Surrogate-model predictions for materials that may not exist (not first-principles results):

[ML-r2SCAN, quasi-harmonic to first order] ErFe21Au2N14 (Immm): average linear CTE at 300 K (r2SCAN) = 9.0 ppm/°C
[ML-r2SCAN+rVV10 with HSE06 band edges] Ti3AlN(110) on top of cubic GaN(110) (remark: this method failed a lab check): electron Schottky barrier = 0.73 eV
[ML-r2SCAN] glassy Ba43La57 (remark: a learned potential made the glass): density = 5.06 g cm⁻³
[ML-r2SCAN with HSE06's shift] amorphous Ta68W18Sn9In5 oxide (remark: a learned potential made the glass; this method failed a lab check): predicted Tauc-plot optical bandgap = 4.24 eV
[ML-r2SCAN] tetragonal AgYbSi (I-4, tetragonal): plasma energy ħω_p = 2.12 eV
[ML-r2SCAN+rVV10] monoclinic PuTl2AgI4 (P2/m, monoclinic): CBM effective mass = 11.6 m₀
[ML-HSE06 + SOC] In0.25Ga0.75P0.1875Sb0.8125/InAsP (31.25% P) interface on a (001) In0.375Al0.625As substrate (remark: this method failed a lab check): conduction band offset (second layer relative to the first layer) = -0.68 eV
[ML-HSE06] cubic Zn2SeS (F-43m, cubic), Zn-on-S antisite defect (Zn_S) (remark: further charges may be stable): ε(0/1+) − Ev = 1.70 eV